ML-r²SCAN gives crystalline MoTi on amorphous Al2O3 with 4.5 O/nm² between them (remark: a learned potential made the glass; this method failed a lab check) an effective work function of the metal on the dielectric of 4.09 eV. ML-r²SCAN+rVV10 predicts that amorphous boron hafnium lutetium oxide (Hf/(B+Hf+Lu) = 0.2, Lu/(B+Hf+Lu) = 0.12) (remark: a learned potential made the glass) has a mass per unit volume of 4.75 g/cm3.